Neural-network predictions for materials that may not exist (not calculations)

Compound & Space group & Method & Result \\
\hline
orthorhombic Ca3Ga4Al4 & Immm & ML-r2SCAN & average volume per atom 20.9 A^3/atom \\
tetragonal IrAg2In4 & I4/mmm & ML-r2SCAN & daylight transmittance of a 10 nm film 25.6 % \\
triclinic C18H10F2Na2O & P-1 & ML-r2SCAN+rVV10 shifted to the HSE06 gap & static index of refraction (electronic only) 1.86 \\
tetragonal Ca4Mg6Al25Cu20 & I-4 & ML-r2SCAN & 550 nm reflectance 63.8 % \\
Sr(N3)F & P21/m & ML-r2SCAN shifted to the HSE06 gap & index of refraction at 589 nm 1.78 \\
tetragonal MgBeGe2As4 & I-4 & ML-r2SCAN & thin-film piezo coefficient e31f (max.) 0.091 C/m2 \\
monoclinic Li2AlGe7N11 & C2 & ML-r2SCAN & thin-film piezo coefficient e31f (max.) 0.38 C/m2 \\
monoclinic Y6Pt5Ge & P2/m & ML-r2SCAN & reflectance dip wavelength 413 nm \\
Cs3Sn(HF2)F6 & C2/c & ML-r2SCAN & intensity of the strongest infrared line 1422 km/mol \\
hexagonal ScFe2 & P6_3/mmc & ML-r2SCAN & vibrational free energy at 100 K 33.3 meV per atom \\
triclinic Sr2As3PF24 & P-1 & ML-HSE06 & sub-gap reflectivity R 0.0278 \\
NaAgPO4F3 & C2/c & ML-r2SCAN+rVV10 shifted to the HSE06 gap & long-wavelength birefringence 0.51 \\
tetragonal Mg3Au4Al & I4/mmm & ML-r2SCAN & Im ε_inter at ħω = 1.5 eV 31.9 \\
trigonal Sr4Sc2HfO9 & P321 & ML-r2SCAN & energy separation between the two highest valence bands 0.000 eV \\
orthorhombic Ca3SrAg4 & Pmm2 & ML-r2SCAN & elastic tensor component C12 28 GPa \\
tetragonal Hg8Be23CoSe32 & P-42m & ML-PBEsol & largest local moment 2.08 μ_B \\
monoclinic Ca5PbI12 & C2/m & ML-r2SCAN + spin-orbit coupling & spin-splitting coefficient αCB 0.0000 eV Å \\
orthorhombic Ga4BiSe3 & Pmmm & ML-r2SCAN+rVV10 & DOS at the Fermi level 0.296 per eV per atom \\
rhombohedral Ca2MnBr6 & R-3 & ML-r2SCAN+U+rVV10 shifted to the HSE06 gap & birefringence at a wavelength of 589 nm 0.029 \\
monoclinic VAs2O2F13 & P2 & ML-r2SCAN+U shifted to the HSE06 gap & long-wavelength birefringence 0.075 \\
orthorhombic Ir2SnS3 & Cmc2_1 & ML-r2SCAN+rVV10 & predicted hydrostatic deformation potential of the lowest direct gap (dE/d ln V) -0.98 eV \\
tetragonal ZnSnP2(110)/trigonal CaMg2As2(10-11) & - & ML-r2SCAN+rVV10 & interface dipole 1.37 eV \\
monoclinic Co2W6Sc & C2/m & ML-r2SCAN & cohesive energy of the solid 6.79 eV atom⁻¹ \\
Zr2TiRu & R-3m & ML-r2SCAN & ΘD 344 K \\